Neural-network predictions (not first-principles results).

We ran ML-HSE06 + SOC on an In0.375Ga0.625As0.8125Sb0.1875/Al0.9375In0.0625As heterostructure on a (110) Ge substrate (remark: this method failed a lab check) and found that its hole barrier from the first layer into the second is 0.99 eV.
We ran ML-HSE06 + SOC on a Sn0.0625Ge0.9375/Ge0.25Si0.75 heterostructure on a (001) Si0.75Ge0.25 substrate (remark: this method failed a lab check) and found that its hole barrier from the first layer into the second is 0.93 eV.
We ran ML-HSE06 + SOC on an In0.5Al0.4375Ga0.0625As/In0.3125Al0.6875As0.3125Sb0.6875 heterostructure on a (001) In0.3125Ga0.6875Sb substrate (remark: this method failed a lab check) and found that its hole barrier from the first layer into the second is -0.18 eV.
When an InP0.25As0.75/In0.5Al0.5As0.875Sb0.125 heterostructure on a (110) InP substrate is calculated with ML-HSE06 + SOC (remark: this method failed a lab check), the hole barrier from the first layer into the second is 0.10 eV.
We ran ML-HSE06 + SOC on Zn0.6875Cd0.3125Se/In0.25Al0.75As0.875Sb0.125 on Ge(110) (remark: this method failed a lab check) and found that its hole barrier from the first layer into the second is -0.85 eV.
When a Ge0.0625Si0.9375/Sn0.09375Ge0.90625 heterostructure on a (001) Si0.0625Ge0.9375 substrate is calculated with ML-HSE06 + SOC (remark: this method failed a lab check), the hole barrier from the first layer into the second is -0.73 eV.
When an AlP/Al0.9375In0.0625As heterostructure on a (001) ZnSe0.25Te0.75 substrate is calculated with ML-HSE06 + SOC (remark: this method failed a lab check), the hole barrier from the first layer into the second is -0.25 eV.
We ran ML-HSE06 + SOC on an In0.5Ga0.5As0.0625Sb0.9375/In0.3125Ga0.6875As0.8125P0.1875 heterostructure on a (001) InP substrate (remark: this method failed a lab check) and found that its hole barrier from the first layer into the second is 0.93 eV.
When CdSe0.0625Te0.9375/Cd0.5625Mg0.4375Te on Hg0.375Mg0.625Te(001) is calculated with ML-HSE06 + SOC (remark: this method failed a lab check), the hole barrier from the first layer into the second is 0.28 eV.
We ran ML-HSE06 + SOC on a Ga0.25Al0.75As/AlAs heterostructure on a (110) Ge substrate (remark: this method failed a lab check) and found that its hole barrier from the first layer into the second is 0.16 eV.
We ran ML-HSE06 + SOC on an In0.375Al0.625As0.125P0.875/Ga0.25In0.75P heterostructure on a (001) AlAs substrate (remark: this method failed a lab check) and found that its hole barrier from the first layer into the second is -0.31 eV.
When a Ge0.25Si0.75/Ge0.9375Si0.0625 heterostructure on a (110) In0.125Ga0.875As substrate is calculated with ML-HSE06 + SOC (remark: this method failed a lab check), the hole barrier from the first layer into the second is -0.40 eV.
When a Ga0.125In0.875P/AlSb0.625As0.375 heterostructure on a (110) GaAs0.1875Sb0.8125 substrate is calculated with ML-HSE06 + SOC (remark: this method failed a lab check), the hole barrier from the first layer into the second is -0.36 eV.
We ran ML-HSE06 + SOC on a Ga0.25Al0.75N/Al0.875In0.125N heterostructure on a (10−10) ZnO substrate (remark: this method failed a lab check) and found that its hole barrier from the first layer into the second is 0.02 eV.
When a Ga0.875Al0.125P/AlSb heterostructure on a (001) GaAs substrate is calculated with ML-HSE06 + SOC (remark: this method failed a lab check), the hole barrier from the first layer into the second is -1.02 eV.
We ran ML-HSE06 + SOC on a HgS/Mg0.3125Hg0.6875S heterostructure on a (001) CdS substrate (remark: this method failed a lab check) and found that its hole barrier from the first layer into the second is 0.32 eV.
We ran ML-HSE06 + SOC on a Sn0.09375Ge0.90625/Si heterostructure on a (110) Si0.875Sn0.125 substrate (remark: this method failed a lab check) and found that its hole barrier from the first layer into the second is 0.97 eV.
We ran ML-HSE06 + SOC on a Ga0.4375In0.5625As/In0.25Al0.75P0.5Sb0.5 heterostructure on a (001) In0.5625Al0.4375As substrate (remark: this method failed a lab check) and found that its hole barrier from the first layer into the second is 0.04 eV.
We ran ML-HSE06 + SOC on an AlAs/Cd0.5Zn0.5S heterostructure on a (001) InAs substrate (remark: this method failed a lab check) and found that its hole barrier from the first layer into the second is 0.87 eV.
We ran ML-HSE06 + SOC on a Ga0.5In0.5As/Cd0.4375Zn0.5625Se heterostructure on a (110) GaAs substrate (remark: this method failed a lab check) and found that its hole barrier from the first layer into the second is 0.95 eV.
We ran ML-HSE06 + SOC on MgS/Si0.375Ge0.625 on Si(110) (remark: this method failed a lab check) and found that its hole barrier from the first layer into the second is -2.47 eV.
We ran ML-HSE06 + SOC on Al0.625Ga0.375Sb/GaAs0.6875Sb0.3125 on InAs(001) (remark: this method failed a lab check) and found that its hole barrier from the first layer into the second is -0.12 eV.
We ran ML-HSE06 + SOC on a Ga0.9375In0.0625N/Ga0.875Al0.125N heterostructure on a (0001) ZnO substrate (remark: this method failed a lab check) and found that its hole barrier from the first layer into the second is 0.08 eV.
We ran ML-HSE06 + SOC on a GaAs/Ga0.375In0.625As heterostructure on a (001) InP substrate (remark: this method failed a lab check) and found that its hole barrier from the first layer into the second is 0.13 eV.
We ran ML-HSE06 + SOC on Al0.5Ga0.5As0.875Sb0.125/In0.4375Ga0.5625As on In0.0625Ga0.9375As(001) (remark: this method failed a lab check) and found that its hole barrier from the first layer into the second is -0.20 eV.
We ran ML-HSE06 + SOC on a GaN/In0.125Al0.625Ga0.25N heterostructure on a (10−10) ZnO substrate (remark: this method failed a lab check) and found that its hole barrier from the first layer into the second is 0.25 eV.
We ran ML-HSE06 + SOC on In0.125Al0.6875Ga0.1875As/Al0.625Ga0.375As0.75Sb0.25 on InP(001) (remark: this method failed a lab check) and found that its hole barrier from the first layer into the second is -0.27 eV.
When a Cd0.8125Mg0.1875S0.75Se0.25/Al0.5625Ga0.4375P0.8125Sb0.1875 heterostructure on a (001) ZnTe substrate is calculated with ML-HSE06 + SOC (remark: this method failed a lab check), the hole barrier from the first layer into the second is -1.30 eV.
We ran ML-HSE06 + SOC on an In0.3125Ga0.6875As0.25Sb0.75/InAs heterostructure on a (001) GaSb substrate (remark: this method failed a lab check) and found that its hole barrier from the first layer into the second is 0.50 eV.
We ran ML-HSE06 + SOC on InAs0.4375P0.5625/GaAs0.5625Sb0.4375 on InP(001) (remark: this method failed a lab check) and found that its hole barrier from the first layer into the second is -0.51 eV.
We ran ML-HSE06 + SOC on Hg0.3125Zn0.6875Se/In0.625Al0.375As on In0.75Al0.25As(110) (remark: this method failed a lab check) and found that its hole barrier from the first layer into the second is -0.36 eV.
When an Al0.875Ga0.125As0.3125Sb0.6875/Al0.125Ga0.875As0.1875Sb0.8125 heterostructure on a (001) In0.5Ga0.5As substrate is calculated with ML-HSE06 + SOC (remark: this method failed a lab check), the hole barrier from the first layer into the second is -0.45 eV.